Source of all values: a machine-learned model estimating the named method's output, not calculations or measurements. Some random noise has been added.

The table lists the ML-predicted HSE06 binding energy for a defect pair in orthorhombic Si2N2O with Sn substituting for N next to an interstitial Pt atom (remark: all defects neutral) as 6.26 eV.
The predicted binding energy (energy released when two neutral defects form a neutral pair) for Cu on the Ge sublattice as a nearest neighbour of S on the O sublattice in GeO2 (P42/mnm), using ML-predicted HSE06, is about 1.4 eV.
Using ML-predicted HSE06, we find that the neutral complex binding energy for Na at an interstitial site as a nearest neighbour of Ba on the Ge sublattice in SiGe is about 1.7 eV.
Question: For a pair of adjacent defects in silicon comprising substitutional Cl on the Si site and an extra Zn atom between lattice sites (remark: all defects neutral), what is the binding energy in ML-predicted HSE06? Answer: 2.7 eV.
Turning to an extra Na atom between lattice sites paired with Ti substituting for Si at nearest-neighbour distance in silicon, the ML-predicted HSE06 neutral complex binding energy amounts to 0.8 eV.
Within the ML-predicted HSE06 approximation, the neutral-pair binding energy for a single O vacancy next to Br occupying one O site in rutile TiO2 takes the value 0.5 eV.
Applied to Sr(111) deposited over an amount of B equivalent to 1.89 ML on Ta2C(01-11) (anti-CdI2 structure) (remark: this method has passed no lab check, and failed one on pairs that react), ML-predicted r2SCAN+rVV10 gives the separation energy per unit area (after relaxation, impurity kept on the side that minimizes the energy) as 2.8 J/m².
With exchange and correlation described by ML-predicted r2SCAN+rVV10, the film-substrate work of separation (including relaxation, with the impurity remaining on the surface where it is more stable) for a layer of NiAl(110) on a substrate of HfO2(111) (baddeleyite structure) with O at an areal density of 9.6 nm^-2 sandwiched between them (remark: this method failed a lab check: a work of adhesion's change between two substrates) is 2.1 J/m².
With ML-predicted HSE06, the defect-pair binding energy (all species neutral, positive for attraction) for a defect pair in HfZrO4 (Pc) with one Pd atom in an interstitial position next to one Mn atom in an interstitial position is 1.31 eV.
The interfacial segregation energy (energy at the preferred interface site, taking the semiconductor interior as zero) obtained with ML-predicted r2SCAN for Sc at an interstitial site at the interface between TaPt2 and Si(001) (remark: an idealized interface) is -2.62 eV.
In the case of O at an interstitial site sitting between the Sn (white tin) film and the Si(110) surface (remark: an idealized interface), the best-site segregation energy from ML-predicted r2SCAN is about -0.1 eV.
ML-predicted HSE06 predicts the pair binding strength (energy by which the neutral pair lies below its separate neutral constituents) for an interstitial vanadium atom directly beside the Cr-on-Ti substitution in tetragonal SrTiO3 to be 4.28 eV.
With ML-predicted HSE06, the capture energy (drop in energy on adding one neutral interstitial to the neutral cluster) for a single Cu interstitial added to a single SeV defect in germanium is 3.6 eV.
For interstitial Cu and H on a host lattice site in adjacent positions in the Ge lattice, the binding energy (cost of moving the two defects far apart, all species neutral) at the ML-predicted HSE06 level of theory is 2.7 eV.
For a defect pair in InGaAs2 (P-4m2) with an extra Sc atom between lattice sites next to a single Sb atom replacing Ga, the binding energy (drop in energy from two distant neutral defects to one neutral pair) expected from ML-predicted HSE06 is 0.7 eV.
For Sn(100)/lithium niobate-type LiNbO3(11-20) with 6.5 atoms/nm² of H between film and substrate (remark: not checked against measurements), ML-predicted r2SCAN gives the separation energy per unit area (after relaxation, impurity kept on the side that minimizes the energy) as about 0.1 J/m².
